# Surrogate-model predictions (not first-principles results)

Cs3ZnH5 [I4/mcm], lithium at the zinc position (Li_Zn) | ML-DD-RSH-CAM (remark: further charges may be stable) | acceptor ionization energy (0/1-): 1.76 eV
NaO2 [C2/c], interstitial H | ML-r2SCAN with HSE06 band edges (remark: further charges may be stable) | acceptor ionization energy (0/1-): 2.21 eV
Ba3In2NpO9 [P-3m1], barium antisite on the oxygen site (Ba_O) | ML-r2SCAN with HSE06 band edges (remark: further charges may be stable) | acceptor ionization energy (0/1-): 2.73 eV
Zr2ON2 [I4/mmm], carbon at the oxygen position (C_O) | ML-r2SCAN with HSE06 band edges (remark: further charges may be stable) | acceptor ionization energy (0/1-): 1.93 eV
GeSi7As6 [C2/m], vacancy on the arsenic sublattice (V_As) | ML-HSE06 (remark: further charges may be stable) | acceptor ionization energy (0/1-): 0.63 eV
Bi2AsS2 [C2/m], phosphorus at the sulfur position (P_S) | ML-HSE06 (remark: further charges may be stable) | acceptor ionization energy (0/1-): 0.00 eV
ScVO2(SeO3)2 [P21/c], Si on V's site | ML-HSE06 (remark: further charges may be stable) | acceptor ionization energy (0/1-): 1.91 eV
InAsSe3 [C2/m], magnesium at the indium position (Mg_In) | ML-DD-RSH-CAM (remark: further charges may be stable) | acceptor ionization energy (0/1-): 0.22 eV
CoCuSn3Se3S5 [I-42d], cobalt antisite on the sulfur site (Co_S) | ML-DD-RSH-CAM (remark: further charges may be stable) | acceptor ionization energy (0/1-): 1.61 eV
InBO3 [R-3c], Sn on In's site | ML-DD-RSH-CAM (remark: further charges may be stable) | acceptor ionization energy (0/1-): 5.89 eV
Al2SiP3 [P31m], nitrogen at the phosphorus position (N_P) | ML-r2SCAN with HSE06 band edges (remark: further charges may be stable) | acceptor ionization energy (0/1-): 1.91 eV
La2Si2O7 [P-1], Pt on Si's site | ML-r2SCAN with HSE06 band edges (remark: further charges may be stable) | acceptor ionization energy (0/1-): 3.07 eV
BaYAgTe3 [Cmcm], N on Te's site | ML-r2SCAN+rVV10 with HSE06 band edges (remark: further charges may be stable) | acceptor ionization energy (0/1-): 0.00 eV
Ba5GeSe6 [C2/m], Cl on Se's site | ML-r2SCAN+rVV10 with HSE06 band edges (remark: further charges may be stable) | acceptor ionization energy (0/1-): 2.61 eV
La2O3 [Ia-3], nitrogen at the oxygen position (N_O) | ML-HSE06 (remark: further charges may be stable) | acceptor ionization energy (0/1-): 2.23 eV
ZrSi3S4O4 [P21/c], iron at the zirconium position (Fe_Zr) | ML-HSE06 (remark: further charges may be stable) | acceptor ionization energy (0/1-): 0.55 eV